According to ML-r2SCAN meta-GGA, Ge3WO6 (C2/c) has a bulk modulus of 18.7 GPa.
At the ML-r2SCAN meta-GGA level, MgPt₂ (Cm) shows a bulk modulus of 180 GPa.
According to ML-r2SCAN+U, Ca3Mn2Cr4Au4O15 (P1) has a bulk modulus of 140 GPa.
At the ML-r2SCAN+rVV10 level, ScNi₂PO₆ (R3) shows a bulk modulus of 211 GPa.
According to ML-r2SCAN meta-GGA, VTiBiKO₆ (Pma2) has a bulk modulus of 63 GPa.
According to ML-r2SCAN meta-GGA, WHfBaO₆ (Pc) has a bulk modulus of 110 GPa.
At the ML-r2SCAN+U+rVV10 level, CoCu₂F₆ (P2₁/c) shows a bulk modulus of 60 GPa.
According to ML-r2SCAN meta-GGA, Lu₄₈GeSi₁₅ (P1) has a bulk modulus of 65 GPa.